# Properties predicted by machine learning for real and hypothetical materials

With ML-r²SCAN, we obtain for a crystalline MoAlN2/a-HfO2 stack, with 2 interfacial O atoms per nm² (remark: a learned potential made the glass; this method failed a lab check) an eWF of 4.22 eV.
Calculations on ReTa3 on amorphous HfSiO4 with ML-r²SCAN (remark: a learned potential made the glass; this method failed a lab check) yield an eWF of 4.14 eV.
Calculations on a La3Ta/a-ZrO2 stack with ML-r²SCAN (remark: a learned potential made the glass; this method failed a lab check) yield an eWF of 3.58 eV.
Calculations on a crystalline MoW/a-HfO2 stack, with 7 interfacial O atoms per nm² with ML-r²SCAN (remark: a learned potential made the glass; this method failed a lab check) yield an eWF of 4.33 eV.
With ML-r²SCAN, we obtain for a GaTl/a-HfO2 stack (remark: a learned potential made the glass; this method failed a lab check) an eWF of 3.85 eV.
Calculations on a ZrSi/a-HfO2 stack with ML-r²SCAN (remark: a learned potential made the glass; this method failed a lab check) yield an eWF of 3.61 eV.
With ML-r²SCAN, we obtain for a Pt3Cu/a-SiO2 stack (remark: a learned potential made the glass; this method failed a lab check) an eWF of 4.94 eV.
With ML-r²SCAN, we obtain for a Mg3W/a-Al2O3 stack (remark: a learned potential made the glass; this method failed a lab check) an eWF of 3.40 eV.
Calculations on a largely disordered Al3Ir/a-HfO2 stack, with 4.5 interfacial O atoms per nm² with ML-r²SCAN (remark: a learned potential made the glass; this method failed a lab check) yield an eWF of 3.54 eV.
Calculations on a crystalline W3Ta/a-ZrO2 stack with ML-r²SCAN (remark: a learned potential made the glass; this method failed a lab check) yield an eWF of 3.90 eV.
Calculations on a Pt3Ta/a-SiO2 stack with ML-r²SCAN (remark: a learned potential made the glass; this method failed a lab check) yield an eWF of 4.69 eV.
Calculations on crystalline AlTc on amorphous ZrO2 with ML-r²SCAN (remark: a learned potential made the glass; this method failed a lab check) yield an eWF of 3.96 eV.
With ML-r²SCAN, we obtain for a Mo3Nb/a-SiO2 stack (remark: a learned potential made the glass; this method failed a lab check) an eWF of 3.96 eV.
With ML-r²SCAN, we obtain for a crystalline Cr3Ir/a-Al2O3 stack, with 2 interfacial O atoms per nm² (remark: a learned potential made the glass; this method failed a lab check) an eWF of 4.66 eV.
Calculations on LuSi on amorphous HfO2 with ML-r²SCAN (remark: a learned potential made the glass; this method failed a lab check) yield an eWF of 3.40 eV.
Calculations on crystalline Ti3WC4 on amorphous HfSiO4 with 2 O/nm² between them with ML-r²SCAN (remark: a learned potential made the glass; this method failed a lab check) yield an eWF of 5.59 eV.
With ML-r²SCAN, we obtain for a largely disordered LaRe/a-Al2O3 stack (remark: a learned potential made the glass; this method failed a lab check) an eWF of 3.17 eV.
Calculations on a crystalline TaZrN2/a-HfO2 stack, with 7 interfacial O atoms per nm² with ML-r²SCAN (remark: a learned potential made the glass; this method failed a lab check) yield an eWF of 4.37 eV.
With ML-r²SCAN, we obtain for a crystalline PtC/a-Al2O3 stack (remark: a learned potential made the glass; this method failed a lab check) an eWF of 4.82 eV.
Calculations on a BiCu/a-Al2O3 stack with ML-r²SCAN (remark: a learned potential made the glass; this method failed a lab check) yield an eWF of 4.37 eV.
With ML-r²SCAN, we obtain for Ni3Fe on amorphous ZrO2 (remark: a learned potential made the glass; this method failed a lab check) an eWF of 4.36 eV.
With ML-r²SCAN, we obtain for a Ru3Mo/a-SiO2 stack (remark: a learned potential made the glass; this method failed a lab check) an eWF of 4.30 eV.
With ML-r²SCAN, we obtain for a crystalline V3Pb/a-HfO2 stack, with 2 interfacial O atoms per nm² (remark: a learned potential made the glass; this method failed a lab check) an eWF of 3.88 eV.
Calculations on GaRu on amorphous ZrO2 with 7 O/nm² between them with ML-r²SCAN (remark: a learned potential made the glass; this method failed a lab check) yield an eWF of 4.78 eV.
With ML-r²SCAN, we obtain for a La3Al/a-Al2O3 stack (remark: a learned potential made the glass; this method failed a lab check) an eWF of 3.38 eV.
Calculations on a Co3La/a-ZrO2 stack with ML-r²SCAN (remark: a learned potential made the glass; this method failed a lab check) yield an eWF of 3.59 eV.
With ML-r²SCAN, we obtain for a CoTi/a-ZrO2 stack, with 7 interfacial O atoms per nm² (remark: a learned potential made the glass; this method failed a lab check) an eWF of 3.83 eV.
With ML-r²SCAN, we obtain for a MoTa/a-Al2O3 stack (remark: a learned potential made the glass; this method failed a lab check) an eWF of 3.92 eV.
Calculations on Ca3Sc on amorphous SiO2 with ML-r²SCAN (remark: a learned potential made the glass; this method failed a lab check) yield an eWF of 3.01 eV.
Calculations on largely disordered Zn3Os on amorphous HfO2 with ML-r²SCAN (remark: a learned potential made the glass; this method failed a lab check) yield an eWF of 3.96 eV.
Calculations on a largely disordered CuV/a-Al2O3 stack with ML-r²SCAN (remark: a learned potential made the glass; this method failed a lab check) yield an eWF of 3.99 eV.
Calculations on a V3Pd/a-HfO2 stack with ML-r²SCAN (remark: a learned potential made the glass; this method failed a lab check) yield an eWF of 3.93 eV.